Machine-learning estimates, not calculations

[ML-predicted r2SCAN+rVV10] CaZnF4(112) with a Cs2HgO2(101) overlayer: ideal work of separation = 0.4 J m⁻²